These calculated values have been blurred a little, so none is exact.

If you need the upper-bound estimate of the three-dimensional migration energy barrier for Sn_i diffusion in YOF (R-3m, rhombohedral, q = 0) (remark: The r2SCAN search in the smaller supercell gave a path whose top lies 0.5 eV above this path's highest saddle in that same cell; In r2SCAN another form that isn't compact lies up to 0.6 eV below the one that the barrier counts from; In r2SCAN the search met a form with two or more host atoms on other elements' sites, 2.4 eV under the path's top; The lowest form's or the saddle's largest moves, in the smaller cell and then in HSE06, add up to over 0.8 Å, so HSE06's value is less sure), approximate DFT-r2SCAN gives 1.83 eV.
Property: ε(+/0) − Ev; system: substitutional F on the C site next to a Si vacancy defect in 4H-SiC; approximate DFT-HSE06 value: 1.5 eV.
Modelling W migration by the interstitial mechanism in GaAs (F-43m, zinc-blende, charge 0) (remark: At the highest saddle the closed shell isn't the lowest electronic state; If the spin changes on the way, to 2 unpaired electrons, the barrier in r2SCAN in the smaller cell could be as low as 1.54 eV) with approximate DFT-r2SCAN, one finds that the migration barrier for 3D diffusion is about 2.38 eV.
The short answer is that the approximate DFT-HSE06 Ec − ε(0/-) for substitutional N on the Se site next to a W vacancy defect in 2H-WSe2 (P63/mmc) (remark: N_Se–v_W(0) is lower with its parts further apart) is 1.0 eV.
Result for the monoclinic Nb2O5 (111)/rhombohedral BaNiF6 (10-10) heterojunction, approximate r²SCAN+rVV10 with HSE06 band edges level, valence band step from the substrate to the film: 2.30 eV.
For substitutional Al on the Hf site next to substitutional La on the Hf site in ZrHfO4 (Pc, an ordered alloy), the metastable ε(-/2-) − Ev at the approximate DFT-HSE06 level of theory is about 0.6 eV.
If you need the migration barrier along [0 1 0] for S migration by the interstitial mechanism in YF3 (Pnma, orthorhombic, charge +2), approximate DFT-r2SCAN gives 0.06 eV.
Question: For interstitial lithium at the interface of GaAs grown on (110)-oriented germanium (1.46×10¹⁴ per cm²), what is the segregation energy from bulk GaAs in approximate DFT-HSE06? Answer: -0.01 eV.
The approximate r²SCAN (Ansatz, on VASP's structure, k points: 4) functional places the ΔSBH for electrons for sample 3 of silicon contacted by amorphous Ti0.33Si0.67 with the Si atom at site 2 of plane 1 (adjacent to 1 Ti and 4 Si) replaced by B at 0.1 eV.
System: R-3m MgAl2Se4(0001) on R-3 ZnTiO3(0001); functional: approximate r²SCAN+rVV10 with HSE06 band edges; valence band step from the substrate to the film: about 1.6 eV.
Modelling substitutional Al on the Sn site next to substitutional In on the Sn site in rutile SnO2 with approximate DFT-r2SCAN, one finds that the ε(-/2-) − Ev is 0.63 eV.
